Estimated by a model fitted to DFT

{"compound": "Fm-3m K2SnCl6(110) on I-42d CuInSe2(110)", "method": "surrogate r2SCAN+rVV10", "work of separation [J/m²]": 0.25}
{"compound": "SrMg2As2(0001)/WSe2(0001) interface", "method": "surrogate r2SCAN+rVV10", "work of separation [J/m²]": 0.42}
{"compound": "MoC(11-20)/Pt(100) interface", "method": "surrogate r2SCAN+rVV10", "work of separation [J/m²]": 5.3}
{"compound": "Nb5Si3(100)/In(110) interface", "method": "surrogate r2SCAN+rVV10", "work of separation [J/m²]": 2.58}
{"compound": "Pnma CaSnO3(010) on Pnma SrHfO3(010)", "method": "surrogate r2SCAN+rVV10", "work of separation [J/m²]": 3.22}
{"compound": "LaMg(100)/FePt(100) interface", "method": "surrogate r2SCAN+rVV10", "work of separation [J/m²]": 3.53}
{"compound": "YSi(010)/Nb3B2(111) interface", "method": "surrogate r2SCAN+rVV10", "work of separation [J/m²]": 3.07}
{"compound": "Cd(0001) on LaOCl(001)", "method": "surrogate r2SCAN+rVV10", "remark": "this method failed a lab check: a work of adhesion's change between two substrates", "work of separation [J/m²]": 0.34}
{"compound": "α-W(110)/TiPtGe(100) interface", "method": "surrogate r2SCAN+rVV10", "remark": "this method failed a lab check: work of separation", "work of separation [J/m²]": 3.92}
{"compound": "Pt3Te4(0001)/HfH2(101) interface", "method": "surrogate r2SCAN+rVV10", "work of separation [J/m²]": 1.07}
{"compound": "Ru(0001) on VSi2(0001)", "method": "surrogate r2SCAN+rVV10", "remark": "this method has passed no lab check, and failed one on pairs that react", "work of separation [J/m²]": 5.35}
{"compound": "PtGe(011)/CoPt(100) interface", "method": "surrogate r2SCAN+rVV10", "work of separation [J/m²]": 3.03}